Estimates, from a fitted model

Columns: ML-estimated coefficient of thermal conductivity [W m⁻¹ K⁻¹]; ML-estimated bulk modulus [gigapascals]; ML-estimated melting point [K]; ML-estimated thermal expansion coefficient [10⁻⁶/K]; ML-estimated average volume per atom [Å³ per atom]
Lu6PdBr10: 0.82 28.0 1161 22.6 29.1
CsGaNa2O2: 1.17 33.9 931 25.8 19.66
Li2NiS4: 2.20 41.6 847 19.5 17.21
BiHSO: 1.22 45.9 815 17.7 16.08
BiSeNO: 1.24 51 832 17.0 18.64
RhCoSb: 13.8 170 1386 12.5 15.09
K4Mg3Si5As10: 2.29 31.7 1098 16.9 25.8
Hg0.06Ni0.94S: 8.8 106 1301 13.6 14.61
ZnO0.99S0.01: 30.1 140 2150 4.3 12.11
Cu3NbS3.32Se0.68: 2.86 44.7 1385 11.3 20.5
KPdSb: 16.3 31.9 1025 25.9 29.1
TiFeSb: 11.9 114 1583 11.6 17.56
ZnAg4As2Se6: 0.233 37.1 821 16.0 23.1
BaCoBi2S5: 0.64 41.5 1259 15.4 24.3
GaGeTe3: 1.04 35.1 840 13.7 29.8
Y7Cl10: 1.69 34.0 1154 20.6 26.6
monoclinic In2P5 (C2/c, No. 15): 3.36 57 1070 8.8 20.7
CaAl2SnSe6: 0.86 33.2 1133 11.2 26.4
EuMnAgGe2: 9.9 62 1275 16.2 20.0
Ca0.994Sr0.01Mg0.982Cu0.011Ba0.003C2O6: 5.5 95 1317 13.5 10.64
KNaNi2O3: 3.65 60 1400 20.0 14.23
ordered Rb1.5Na0.5O: 1.17 29.4 872 29.3 22.2
Ca3Co2Sb4: 5.4 56 1330 15.9 24.4
LuOTbS2: 1.85 100 1909 10.2 19.01